- GaP (space group F-43m), silicon on the gallium site (SiGa): ML-HSE06 (remark: further charges may be stable) donor level (0/+1) above E_v 2.20 eV
- Ba3GdTiS6 (space group R-3c), barium-on-gadolinium antisite defect (BaGd): ML-r²SCAN+rVV10 with HSE06 band edges (remark: further charges may be stable) donor level (0/+1) above E_v 0.30 eV
- Sr2GaGeN (space group P21/m), silicon on the gallium site (SiGa): ML-HSE06 (remark: further charges may be stable) donor level (0/+1) above E_v 0.46 eV
- SrAu2O4 (space group I41/a), hydrogen interstitial (H_{i}): ML-r²SCAN with HSE06 band edges (remark: further charges may be stable) donor level (0/+1) above E_v 2.30 eV
- leiteite (ZnAs2O4), aluminum on the zinc site (AlZn): ML-r²SCAN+rVV10 with HSE06 band edges (remark: further charges may be stable) donor level (0/+1) above E_v 3.67 eV
- InAlN2 (space group P-4m2), N vacancy: ML-HSE06 (remark: further charges may be stable) donor level (0/+1) above E_v 2.34 eV
- YGa3N4 (space group P63mc), chromium on the gallium site (CrGa): ML-r²SCAN with HSE06 band edges (remark: further charges may be stable) donor level (0/+1) above E_v 1.98 eV
- YCuTeS (space group P21/c), ruthenium on the yttrium site (RuY): ML-DD-RSH-CAM (remark: further charges may be stable) donor level (0/+1) above E_v 0.06 eV
- Cu2CdSnTe3S (space group Cm), Fe on Cu's site: ML-r²SCAN+rVV10 with HSE06 band edges (remark: further charges may be stable) donor level (0/+1) above E_v 0.57 eV
- TiO2 (space group P21/c), vanadium on the titanium site: ML-HSE06 (remark: further charges may be stable) donor level (0/+1) above E_v 1.47 eV
- MgSrO2 (space group Cm), iron on the magnesium site (FeMg): ML-DD-RSH-CAM (remark: further charges may be stable) donor level (0/+1) above E_v 4.50 eV
- W2Si3As3Se4 (space group P-6), chlorine on the selenium site (ClSe): ML-r²SCAN with HSE06 band edges (remark: further charges may be stable) donor level (0/+1) above E_v 1.04 eV
- Na3CuO2 (space group P21/m), rhodium on the copper site (RhCu): ML-HSE06 (remark: further charges may be stable) donor level (0/+1) above E_v 0.85 eV
- Y3AsS6 (space group Cmc21), F on S's site: ML-DD-RSH-CAM (remark: further charges may be stable) donor level (0/+1) above E_v 1.89 eV
- Sr3AlWN5 (space group P21/c), interstitial nitrogen (N_{i}): ML-HSE06 (remark: further charges may be stable) donor level (0/+1) above E_v 1.00 eV
- MgHg3Se4 (space group P-43m), interstitial Hg: ML-r²SCAN+rVV10 with HSE06 band edges (remark: further charges may be stable) donor level (0/+1) above E_v 0.78 eV
- Ta2O5 (space group C2/c), interstitial O: ML-DD-RSH-CAM (remark: further charges may be stable) donor level (0/+1) above E_v 2.37 eV
- ordered Ga0.25In0.75N (space group Pmn21), interstitial indium (In_{i}): ML-HSE06 (remark: further charges may be stable) donor level (0/+1) above E_v 1.12 eV
- LiCuFeSnS4 (space group I-4), scandium on the lithium site (ScLi): ML-r²SCAN with HSE06 band edges (remark: further charges may be stable) donor level (0/+1) above E_v 1.37 eV
- ErCuSe2 (space group Pnma), zirconium on the erbium site (ZrEr): ML-HSE06 (remark: further charges may be stable; 4f levels left out) donor level (0/+1) above E_v 1.37 eV
- Zn2OSe (space group P-4m2), oxygen-on-zinc antisite defect (OZn): ML-r²SCAN+rVV10 with HSE06 band edges (remark: further charges may be stable) donor level (0/+1) above E_v 0.47 eV
- IrPS (space group Pbca), Ir vacancy: ML-r²SCAN with HSE06 band edges (remark: further charges may be stable) donor level (0/+1) above E_v 0.74 eV
- Hf3Ni4Bi4 (space group I-42m), lead on the bismuth site (PbBi): ML-r²SCAN with HSE06 band edges (remark: further charges may be stable) donor level (0/+1) above E_v 0.04 eV
- CuInP4 (space group F222), phosphorus-on-copper antisite defect (PCu): ML-r²SCAN with HSE06 band edges (remark: further charges may be stable) donor level (0/+1) above E_v 0.84 eV